# Neural-network predictions for possibly hypothetical materials (not calculations)

| crystal | space group | case | theory | lattice thermal conductivity without isotope scattering [W/m-K] |
|---|---|---|---|---|
| Li₄PbSnO₆ | C2 | at 300 K | ML-r2SCAN | 2.2 |
| Ca₂SiO₄ | Pna2₁ | at 300 K | ML-r2SCAN | 2.3 |